Estimated by a model fitted to DFT

The nearest-neighbour pair of K substituting for Ga and a single N atom replacing As in zinc-blende GaAs [F-43m] was studied in ML-estimated HSE06 (remark: shallow levels aren't counted), where its transition level above valence band (-1/-2) equals 0.61 eV.
Substitutional Hf on the Al sublattice next to a Cu interstitial in alpha-Al2O3 was studied in surrogate HSE06 (remark: shallow levels aren't counted), where its transition level above valence band (+3/+2) equals 2.15 eV.
A single Fe interstitial adjacent to Ca substituting for Si in alpha-quartz SiO2 [P3221] was studied in ML-predicted HSE06 (remark: shallow levels aren't counted), where its ε(0/-1) above the valence band maximum equals 3.03 eV.
A Zr_Al substitution beside chlorine in place of one nitrogen atom in wurtzite AlN was studied in surrogate HSE06 (remark: shallow levels aren't counted), where its transition level for +1/0 relative to the VBM equals 5 eV.
The Nb_B-C_i complex in BN [F-43m] was studied in estimated HSE06 (remark: shallow levels aren't counted), where its +1/0 level relative to the VBM equals 2.89 eV.
Nb on Ga's site next to P on N's site in wurtzite GaN was studied in estimated HSE06 (remark: shallow levels aren't counted), where its transition level above valence band (+1/0) equals 2.59 eV.
A Si_Ga substitution beside a Ca atom occupying a Ga site in monoclinic Ga2O3 was studied in ML-predicted HSE06 (remark: shallow levels aren't counted), where its transition level above valence band (+1/0) equals 0.53 eV.
The Al_Si-Cl_C complex in 4H-SiC was studied in ML-estimated HSE06 (remark: shallow levels aren't counted), where its energy of the 0/-1 transition above the valence band top equals 2.94 eV.
Within surrogate HSE06, an extra, interstitial C atom next to interstitial H in zinc-blende SiGe [F-43m] (an ordered alloy) (remark: shallow levels aren't counted) is found to have a +1/0 charge-state transition energy above the VBM of 0.3 eV.
Within ML-HSE06, the N_O-Zn_Be pair in wurtzite BeO (remark: shallow levels aren't counted) is found to have a +3/+2 ionization level above the VBM of 0.27 eV.
The first-neighbour pair formed by one W atom in place of a host In atom and a single Hf atom replacing In in bixbyite In2O3 was studied in surrogate HSE06 (remark: shallow levels aren't counted), where its E(+4/+3) − E_VBM equals 2.22 eV.
Within ML-estimated HSE06, a complex of Mg replacing a Si atom and a Li atom at an interstitial site in silicon (remark: shallow levels aren't counted) is found to have a E(+1/0) − E_VBM of 0.12 eV.
Ga in place of one Zr atom next to In replacing a Zr atom in monoclinic ZrO2 [P21/c] was studied in ML-predicted HSE06 (remark: shallow levels aren't counted), where its transition level above valence band (+1/0) equals 0.42 eV.
A complex of As replacing a Hf atom and Ta on the Hf site in HfO2 [Pca21] was studied in surrogate HSE06 (remark: shallow levels aren't counted), where its ε(-2/-3) referenced to the valence band edge equals 5 eV.
A complex of an As_Zn substitution and a S_O substitution in wurtzite ZnO [P63mc] was studied in surrogate HSE06 (remark: shallow levels aren't counted), where its +3/+2 level, VBM-referenced equals 1.11 eV.
Within ML-estimated HSE06, the 1NN complex of one Cl atom in an interstitial position with the C_Zr substitutional defect in zircon (ZrSiO4) (remark: shallow levels aren't counted) is found to have a (+1/0) level measured from the valence band maximum of 3.14 eV.
Within ML-predicted HSE06, the Te_O-Mg_i complex in MgO [Fm-3m] (remark: shallow levels aren't counted) is found to have an energy of the +3/+2 transition above the valence band top of 0.75 eV.